{"compound": "BaMoO3", "space_group": "Pnma", "system": "(010) surface", "method": "ML-r2SCAN meta-GGA", "r²SCAN ΔE_ads(H) [eV]": -0.48}
{"compound": "La3WC3", "space_group": "Cmcm", "system": "(041) surface", "method": "ML-RPBE", "E_ads of CH₃ (RPBE) [eV]": 0.08}
{"compound": "Hf2CoCu", "space_group": "Fm-3m", "system": "(110) surface", "method": "ML-RPBE", "adsorption energy of atomic oxygen at the GGA-RPBE level [eV]": -2.62}
{"compound": "NaCuSi", "space_group": "P63/mmc", "system": "(10-12) surface", "method": "ML-RPBE", "adsorption energy of atomic nitrogen at the GGA-RPBE level [eV]": 0.05}
{"compound": "IrAlGe", "space_group": "Cmce", "system": "(111) surface", "method": "ML-RPBE", "adsorption energy of atomic hydrogen at the GGA-RPBE level [eV]": -0.29}
{"compound": "CoAlB(103) surface", "space_group": "P4/nmm", "method": "ML-r2SCAN meta-GGA", "r²SCAN ΔE_ads(H) [eV]": -0.52}
{"compound": "CoSe₂(101) surface", "space_group": "Pnnm", "method": "ML-r2SCAN meta-GGA", "E_ads of OOH (r2SCAN) [eV]": 4.06}
{"compound": "NiGaS₂(101̄7) surface", "space_group": "R3m", "method": "ML-r2SCAN meta-GGA", "E_ads of HCOO (r2SCAN) [eV]": -1.25}
{"compound": "Rh₃Ga₇(111) surface", "space_group": "Im3̄m", "method": "an ML model of the study of adsorption in HSE06+D4 (starting from r2SCAN's structures)", "HSE06-D4 E_ad of N [eV]": 0.64}
{"compound": "AcLuO3", "space_group": "Pnma", "system": "(100) surface", "method": "an ML model of the study of adsorption in HSE06 (starting from r2SCAN's structures)", "adsorption energy E_ads of COOH calculated with the HSE06 hybrid functional [eV]": -0.27}
{"compound": "Mg3Ni2Ge3", "space_group": "Cmcm", "system": "(010) surface", "method": "an ML model of the study of adsorption in HSE06 (starting from r2SCAN's structures)", "adsorption energy E_ads of H₂O calculated with the HSE06 hybrid functional [eV]": -0.64}
{"compound": "Sr₂Bi₂Te₅(0001) surface", "space_group": "P3̄m1", "method": "an ML model of the study of adsorption in HSE06 (starting from r2SCAN's structures)", "HSE06-calculated hydrogen adsorption energy ΔE_H [eV]": 1.40}
{"compound": "Ba₂C₃(023) surface", "space_group": "C2/m", "method": "ML-RPBE", "adsorption energy of atomic hydrogen at the GGA-RPBE level [eV]": -0.07}
{"compound": "ZnSiSnTe₆O₁₁(101̄2) surface", "space_group": "P3̄m1", "method": "ML-r2SCAN meta-GGA", "r²SCAN ΔE_ads(O) [eV]": 1.63}
{"compound": "YTaGe(201) surface", "space_group": "P4/nmm", "method": "ML-RPBE", "E_ads of NH₃ (RPBE) [eV]": -1.00}
{"compound": "Hf₃ZnN(100) surface", "space_group": "Pm3̄m", "method": "ML-RPBE", "adsorption energy of atomic hydrogen at the GGA-RPBE level [eV]": -0.63}